Rough figures, taken from calculations and perturbed at random.

Evaluating the binding energy (positive if they attract) (between neutral defects) for the O–Ga complex (O$_\text{i}$–Ga$_\text{Si}$) in zinc-blende SiGe (ordered alloy) with approximate HSE gives about 0.39 eV.
The approximate HSE functional places the binding energy (positive if they attract) (between neutral defects) for the vacancy–Se complex (v$_\text{As}$–Se$_\text{As}$) in GaAs (gallium(III) arsenide) (remark: the host may rearrange around Se_As–v_As(0); Se_As–v_As can rearrange into a lower defect; v_As can rearrange into a lower defect) at 1.08 eV.
The table lists the approximate HSE binding energy (positive if they attract) (between neutral defects) for the vacancy–Ta complex (v$_\text{O}$–Ta$_\text{Hf}$) in monoclinic HfZrO$_4$ (HZO) (Pc, monoclinic, ordered alloy) as 0.48 eV.
Note on Cl on S's site next to Ta on Mo's site in 2H-MoS2 (P63/mmc): binding energy (positive if they attract) (between neutral defects) with approximate HSE is about 1.7 eV.
In the case of the H–Ge complex (H$_\text{i}$–Ge$_\text{Si}$) in quartz (silicon dioxide) (P3$_2$21, trigonal), the binding energy (positive if they attract) (between neutral defects) from approximate HSE is 0.4 eV.
Note on the N–N complex (N$_\text{O}$–N$_\text{O}$) in MgO (magnesia): binding energy (positive if they attract) (between neutral defects) with approximate HSE is 0.91 eV.
The value we adopt for the approximate HSE binding energy (positive if they attract) (between neutral defects) of the Fe–In complex (Fe$_\text{i}$–In$_\text{Si}$) in Si (silicon) is 1.5 eV.
As for the H–H complex (H$_\text{i}$–H$_\text{i}$) in theta-aluminum oxide (C2/m, monoclinic), the binding energy (positive if they attract) (between neutral defects) with approximate HSE comes out at about 3.3 eV.
Within the approximate HSE approximation, the binding energy (positive if they attract) (between neutral defects) for the N–Al complex (N$_\text{Se}$–Al$_\text{Zn}$) in ZnSe (zinc(II) selenide) takes the value 3.2 eV.
For the binding energy (positive if they attract) (between neutral defects) for the Mg–C complex (Mg$_\text{B}$–C$_\text{N}$) in cubic boron nitride, the approximate HSE value is 1.76 eV.
We report the approximate HSE binding energy (positive if they attract) (between neutral defects) for the Sc–P complex (Sc$_\text{Ga}$–P$_\text{N}$) in GaN (gallium(III) nitride) as about -0.1 eV.
If approximate HSE is used for the Mn–Ge complex (Mn$_\text{Ga}$–Ge$_\text{Ga}$) in GaN (gallium(III) nitride), the resulting binding energy (positive if they attract) (between neutral defects) is about 2.41 eV.
Property: binding energy (positive if they attract) (between neutral defects); system: the vacancy–Na complex (v$_\text{O}$–Na$_\text{Sr}$) in tetragonal STO (remark: sensitive to the host's soft mode; the perfect host can distort, which the reference lacks); approximate HSE value: about 2.60 eV.
For Sc on Ga's site next to Zn on Ga's site in wurtzite GaN (P63mc), the binding energy (positive if they attract) (between neutral defects) at the approximate HSE level of theory is about -0.04 eV.
